the monolayer WSSe (Se side down)/gold(110) interface was studied in ML-r2SCAN+rVV10, where its unrelaxed W_sep equals 0.73 J m-2. Within ML-r²SCAN, the Ti2Ga3/beryllium telluride (110) interface is found to have a γ_int of 0.92 J m-2. Within ML-r²SCAN, Rb3VO3S (space group P2_1/m) is found to have an electron band mass of 6.4 m₀. Within ML-r²SCAN, the (112) Sc2LiIr2 surface (space group Immm) is found to have a work function Φ of 3.72 eV. Within ML-r2SCAN+rVV10, Sb(0001) on TiSi2(001) (C49 structure) (remark: this method failed a lab check) is found to have a work of interfacial separation per unit area of 0.87 J m-2. the interface between CuPd(110) and scheelite-structured calcium tungstate (112) was studied in ML-r2SCAN+rVV10 with HSE06 band edges, where its Φ_Bn equals 1.68 eV. Fe and Ni on each other's sites in MnFe6NiO10 (space group C2/m) (charge: 0) was studied in ML-r2SCAN+U, where its ΔE for site exchange of a nearby atom pair equals 0.25 eV. Within ML-r²SCAN, a-Ni0.9B0.1 (remark: a learned potential made the glass) is found to have a formation energy E_f of 0.07 eV per atom. ScZrNi (space group Cm) was studied in ML-r²SCAN (remark: without LO-TO splitting), where its maximum zone-center phonon frequency (no LO-TO splitting) equals 230 cm-1. the monolayer bismuth selenide/antimony(0001) interface was studied in ML-r2SCAN+rVV10, where its unrelaxed W_sep equals 0.29 J m-2. Within ML-r²SCAN, Mg4VPt15 (space group P4/mmm) is found to have a shear modulus G of 93 GPa. Within ML-r²SCAN, Y2Zr2CuTe2 (space group I4/mmm) is found to have a ΔE_f of -0.86 eV per atom.